Estimates for ideal, clean interfaces

formula	theory	remark	interface separation energy [J m⁻²]
PrHg(100)/InGa3N4(010) [wurtzite (11-20)] interface	ML-r2SCAN+rVV10	this method failed a lab check: work of separation	3.08
copper(100)/barium hydride (100) interface	ML-r2SCAN+rVV10	this method failed a lab check: work of separation	1.47
bcc tungsten(110)/Ir2Si(100) interface	ML-r2SCAN+rVV10	-	5.46
Pnma SrRuO3(010) on I4mm BaSrTi2O6(110) [perovskite (100)]	ML-r2SCAN+rVV10	this method failed a lab check: work of separation	2.97
iron(II,III) oxide (110)/potassium niobate (010) interface	ML-r2SCAN+rVV10	this method failed a lab check: work of separation	2.31
Pm-3m MgAg(100) on Pnma SrHfO3(001)	ML-r2SCAN+rVV10	this method failed a lab check: work of separation	1.31
Cmcm YSi(010) on P42/mnm SnO2(101)	ML-r2SCAN+rVV10	this method failed a lab check: work of separation	3.2
Pm-3m MgAg(110) on P4/mbm Nb3Si2(100)	ML-r2SCAN+rVV10	-	2.34